Estimated by a model fitted to DFT

1. AgInO2(01-12) covered by ZrN(100): estimated r²SCAN+rVV10 (remark: this method failed a lab check: work of separation) W_sep 2.69 J m⁻²
2. I4/mmm MoSi2(001) on Pm-3m CsCl(100): estimated r²SCAN+rVV10 (remark: this method failed a lab check: work of separation) W_sep 0.49 J m⁻²
3. P63/mmc BaAgSb(0001) on R-3c Fe2O3(0001): estimated r²SCAN+rVV10 W_sep 1.5 J m⁻²
4. LaS(100) covered by CoB(110): estimated r²SCAN+rVV10 W_sep 2.5 J m⁻²